About these data: all values are estimated by a machine-learned model of the named method and are neither calculated nor measured. Some random noise has been added.

For the defect-pair binding energy (all species neutral, positive for attraction) for an interstitial Ta atom and substitutional La on the Si site in adjacent positions in the Si (Fd-3m) lattice, the estimated HSE06 value is 2.3 eV.
Density functional theory with estimated HSE06 puts the pairing energy (isolated neutral defects minus neutral pair, positive if bound) for a single Ag atom replacing Ge adjacent to Na on the Si sublattice in SiGe (F-43m) at 1.5 eV.
The estimated HSE06 value of the defect-pair binding energy for the 1NN complex of the Sc_i defect with one B atom in an interstitial position in silicon (remark: all defects neutral) is 2.3 eV.
When a complex of one vacancy and two In on adjoining lattice sites in germanium after capturing a single Pd interstitial (remark: all defects neutral) is treated with estimated HSE06, the interstitial trapping energy is 2.6 eV.
Using estimated HSE06, we find that the total binding energy for a complex of one vacancy and two Sb and two Sn on adjoining lattice sites in germanium (remark: all defects neutral) is about 4.0 eV.
Estimated HSE06 | the S_Si substitutional defect directly beside one Ca atom in place of a host Ge atom in SiGe, ordered as zinc blende (the real alloy is random) | pair binding energy (neutral charge states, negative if unbound) | 3.15 eV
For the defect in Si made by adding interstitial S to a single InV defect (remark: all defects neutral), the stepwise interstitial binding energy at the estimated HSE06 level of theory is about 4.5 eV.
Next is the complex formed when a single Mn interstitial joins a cluster of four N substituted next to a vacancy in germanium (remark: all defects neutral), where estimated HSE06 puts the interstitial-to-cluster binding energy at 1.3 eV.
According to estimated HSE06, the interstitial trapping energy for the Ag_i defect attached to a single As2V defect in silicon (remark: all defects neutral) equals 3.8 eV.
Applied to an extra vanadium atom between lattice sites held at a cluster of three Si substituted next to a vacancy in Ge (Fd-3m), estimated HSE06 gives the interstitial binding energy (relative to the existing neutral cluster and a distant neutral interstitial, positive if bound) as about 3.9 eV.
According to estimated HSE06, the attachment energy (one extra neutral interstitial joining a neutral cluster, positive if bound) for a vacancy with four As on neighbouring lattice sites in Ge (Fd-3m) after capturing an extra F atom between lattice sites equals 0.7 eV.
Turning to a cluster of one Si substituted next to a vacancy in Ge (Fd-3m) after capturing Ag at an interstitial site (remark: all defects neutral), the estimated HSE06 interstitial-to-cluster binding energy amounts to about 3.98 eV.
For a pair of adjacent defects in germanium comprising an interstitial Na atom and Te occupying one Ge site, the binding energy (cost of moving the two defects far apart, all species neutral) expected from estimated HSE06 is -0.02 eV.
For reference, the estimated HSE06 total binding energy (neutral cluster relative to all its separate neutral parts, positive if bound) for a dopant-vacancy complex of composition Sn2ZnV in Si (Fd-3m) is about 3.71 eV.
Using estimated HSE06, we find that the overall cluster binding energy (all species neutral, positive when more stable than the fully separated parts) for a vacancy with one Be and one B on neighbouring lattice sites in Ge (Fd-3m) is about 1.36 eV.
